| Crystal | Space group | Method | Refractive index |
|---|---|---|---|
| TiZnSb2O6 | P1 | ML-r²SCAN | 2.3 |